Estimated by a model fitted to DFT

When Ag on Hf's site next to W on Hf's site in monoclinic HfO2 is calculated with ML-predicted HSE06 (remark: shallow levels aren't counted), the position of the +2/+1 level above the VBM is 0.46 eV.